orthorhombic Ba6Ag5Bi [Immm]; ML-r2SCAN; localized surface plasmon resonance quality factor −ε1/ε2 at 633 nm: 0.00
monoclinic YBO [C2/m]; ML-r2SCAN; localized surface plasmon resonance quality factor −ε1/ε2 at 633 nm: 0.02
Ca4TaZr [Pm-3m]; ML-r2SCAN; localized surface plasmon resonance quality factor −ε1/ε2 at 633 nm: 0.58
monoclinic YMnZn [C2/m]; ML-r2SCAN; localized surface plasmon resonance quality factor −ε1/ε2 at 633 nm: 0.27
tetragonal Ca2MnPd3Ge4 [P-4m2]; ML-r2SCAN; localized surface plasmon resonance quality factor −ε1/ε2 at 633 nm: 0.68
Y2MnAg [P21/m]; ML-r2SCAN; localized surface plasmon resonance quality factor −ε1/ε2 at 633 nm: 0.38
tetragonal SeNi2Ga2 [P4/nmm]; ML-r2SCAN; localized surface plasmon resonance quality factor −ε1/ε2 at 633 nm: 0.17
orthorhombic Si3Mg3PtCuAu [Fdd2]; ML-r2SCAN; localized surface plasmon resonance quality factor −ε1/ε2 at 633 nm: 0.20
monoclinic La3Ta2Cu9Pd27W14 [C2/m]; ML-r2SCAN; localized surface plasmon resonance quality factor −ε1/ε2 at 633 nm: 0.06
tetragonal La8Ga [I4/mmm]; ML-r2SCAN; localized surface plasmon resonance quality factor −ε1/ε2 at 633 nm: 0.81
tetragonal Ba6Zr3Ga2Si21Ag8 [P-4m2]; ML-r2SCAN; localized surface plasmon resonance quality factor −ε1/ε2 at 633 nm: 0.01
orthorhombic Mg3Rh2Au3 [Pmmm]; ML-r2SCAN; localized surface plasmon resonance quality factor −ε1/ε2 at 633 nm: 0.25
hexagonal FeZn6Bi2 [P-62m]; ML-r2SCAN+rVV10; localized surface plasmon resonance quality factor −ε1/ε2 at 633 nm: 0.16
ZrGa3Al2 [P-3m1]; ML-r2SCAN; localized surface plasmon resonance quality factor −ε1/ε2 at 633 nm: 0.27
trigonal La6In3Ag8Ge4Ir5 [P3m1]; ML-r2SCAN; localized surface plasmon resonance quality factor −ε1/ε2 at 633 nm: 0.10
cubic Ni20VB14 [Fm-3m]; ML-r2SCAN; localized surface plasmon resonance quality factor −ε1/ε2 at 633 nm: 0.16
tetragonal LaAgIn6 [P4/mmm]; ML-r2SCAN; localized surface plasmon resonance quality factor −ε1/ε2 at 633 nm: 0.20
tetragonal Mg3Pd12Sb [P4/mmm]; ML-r2SCAN; localized surface plasmon resonance quality factor −ε1/ε2 at 633 nm: 0.29
tetragonal MgAu4Rh5 [P4/mmm]; ML-r2SCAN; localized surface plasmon resonance quality factor −ε1/ε2 at 633 nm: 0.59
hexagonal Dy3Mn8Al9Tl3V4 [P6_3/mmc]; ML-r2SCAN; localized surface plasmon resonance quality factor −ε1/ε2 at 633 nm: 0.04
tetragonal ordered SrZr0.25Ti0.75Pt [P4/nmm]; ML-r2SCAN; localized surface plasmon resonance quality factor −ε1/ε2 at 633 nm: 0.09
hexagonal AuTi4N3 [P6_3/mmc]; ML-r2SCAN; localized surface plasmon resonance quality factor −ε1/ε2 at 633 nm: 0.51
rhombohedral AgAl4In4 [R-3m]; ML-r2SCAN; localized surface plasmon resonance quality factor −ε1/ε2 at 633 nm: 2.11
tetragonal Ba5Y12H10Ir4 [P4_122]; ML-r2SCAN; localized surface plasmon resonance quality factor −ε1/ε2 at 633 nm: 0.04
Cu5InHg [P4/mmm]; ML-r2SCAN; localized surface plasmon resonance quality factor −ε1/ε2 at 633 nm: 2.30
trigonal Ni2AuIn6 [P-31m]; ML-r2SCAN+rVV10; localized surface plasmon resonance quality factor −ε1/ε2 at 633 nm: 0.32
rhombohedral Ni5AuIr2 [R3m]; ML-r2SCAN; localized surface plasmon resonance quality factor −ε1/ε2 at 633 nm: 0.63
Heusler Au2TiIn; ML-r2SCAN; localized surface plasmon resonance quality factor −ε1/ε2 at 633 nm: 0.03
Al2Ir6Sn [C2/m]; ML-r2SCAN; localized surface plasmon resonance quality factor −ε1/ε2 at 633 nm: 0.03
tetragonal ordered Sr0.5Ca0.5Ag6Ge2 [P4/mmm]; ML-r2SCAN; localized surface plasmon resonance quality factor −ε1/ε2 at 633 nm: 0.49
orthorhombic Sc2Ag4Zn3 [Fmmm]; ML-r2SCAN; localized surface plasmon resonance quality factor −ε1/ε2 at 633 nm: 0.54
orthorhombic MgPdAuZn [Pmmm]; ML-r2SCAN; localized surface plasmon resonance quality factor −ε1/ε2 at 633 nm: 2.00